Estimated by a model fitted to DFT

rhombohedral LaCuO3(01-12)/monoclinic As2Te3(001); estimated r2SCAN+rVV10 (remark: this method failed a lab check: work of separation); work of separation: 1.5 J/m²
Pt(001) on InTaO4(−111) (wolframite structure); estimated r2SCAN+rVV10 (remark: this method failed a lab check: a work of adhesion's change between two substrates); work of separation: 1.28 J/m²
trigonal BaZnO2(01-12)/brownmillerite Ba2In2O5(100); estimated r2SCAN+rVV10; work of separation: 2.11 J/m²
B2 HoMg(100)/fluorite-type PrH2(111); estimated r2SCAN+rVV10; work of separation: 1.55 J/m²
B2 VTc(110)/orthorhombic Ru2Si(010); estimated r2SCAN+rVV10; work of separation: 5.83 J/m²
hexagonal Zr5Al3C(10-10)/cubic K2SiF6(110); estimated r2SCAN+rVV10 (remark: this method failed a lab check: work of separation); work of separation: 0.64 J/m²
cubic LaS(100)/orthorhombic Zn2SnO4(010) [spinel (110)]; estimated r2SCAN+rVV10 (remark: this method failed a lab check: work of separation); work of separation: 3.39 J/m²
hexagonal Mg(0001)/hexagonal Tc(10-10); estimated r2SCAN+rVV10; work of separation: 2.9 J/m²
Fd-3m Co3O4(100) on Fm-3m NaBr(100); estimated r2SCAN+rVV10; work of separation: 0.93 J/m²
fcc Ac(100)/trigonal Sm2O2S(0001); estimated r2SCAN+rVV10 (remark: this method failed a lab check: work of separation); work of separation: 1.71 J/m²
P63/mmc Na3As(0001) on P63/mmc WSe2(0001); estimated r2SCAN+rVV10; work of separation: 0.37 J/m²
bcc Ta(100)/α-Mg3Sb2(01-11); estimated r2SCAN+rVV10 (remark: this method failed a lab check: work of separation); work of separation: 2.14 J/m²
D022 NbGa3(101)/zircon-type YVO4(100); estimated r2SCAN+rVV10 (remark: this method failed a lab check: work of separation); work of separation: 0.87 J/m²
hexagonal WN(0001)/B2 HoRh(111); estimated r2SCAN+rVV10; work of separation: 4.72 J/m²
cubic CoGa(110)/orthorhombic Cs2P3(001); estimated r2SCAN+rVV10 (remark: this method failed a lab check: work of separation); work of separation: 0.41 J/m²
antiperovskite Ti3InN(100)/tetragonal TiAl3(001); estimated r2SCAN+rVV10; work of separation: 3.44 J/m²
AlB2-type YSi2(10-11)/tetragonal TmOI(001); estimated r2SCAN+rVV10 (remark: this method failed a lab check: work of separation); work of separation: 0.34 J/m²
I41/amd YSi2(001) on F-43m HfPdSn(100); estimated r2SCAN+rVV10 (remark: this method failed a lab check: work of separation); work of separation: 2.51 J/m²
fcc Rh(100)/hexagonal NbN(10-10); estimated r2SCAN+rVV10; work of separation: 3.23 J/m²
hexagonal V2AlC(0001)/cubic SrTe(100); estimated r2SCAN+rVV10 (remark: this method failed a lab check: work of separation); work of separation: 1.31 J/m²
P-43m Cu3VSe4(110) on Fm-3m Li2S(110); estimated r2SCAN+rVV10; work of separation: 0.75 J/m²
P63mc CdS(10-10) on P2/c YTaO4(010); estimated r2SCAN+rVV10; work of separation: 0.6 J/m²
tetragonal TaP(001)/cubic SrHg(100); estimated r2SCAN+rVV10; work of separation: 2.7 J/m²
I4/mmm Pt2Si(100) on Fddd TiSi2(111); estimated r2SCAN+rVV10; work of separation: 2.9 J/m²
tetragonal ZnCN2(100)/orthorhombic Sr2Sn(001); estimated r2SCAN+rVV10; work of separation: 1.59 J/m²
C15 YRh2(110)/pyrite-type PdAs2(110); estimated r2SCAN+rVV10; work of separation: 3.02 J/m²
Be(0001)/GeO2(0001) (quartz structure); estimated r2SCAN+rVV10 (remark: this method failed a lab check: a work of adhesion's change between two substrates); work of separation: 0.3 J/m²
Pca21 PtGeSe(010) on I-42d AgGaSe2(101); estimated r2SCAN+rVV10; work of separation: 0.66 J/m²
hexagonal NiAs(10-11)/rhombohedral Ni3Se2(10-11); estimated r2SCAN+rVV10; work of separation: 1.47 J/m²
Ir(001)/TiC(110) (rock salt type); estimated r2SCAN+rVV10 (remark: this method has passed no lab check, and failed one on pairs that react); work of separation: 5.67 J/m²
orthorhombic SrSn(010)/cubic ScF3(110); estimated r2SCAN+rVV10 (remark: this method failed a lab check: work of separation); work of separation: 0.62 J/m²
Fm-3m Ag(111) on C2/c ZrMo2O8(20-1); estimated r2SCAN+rVV10 (remark: this method failed a lab check: work of separation); work of separation: 0.65 J/m²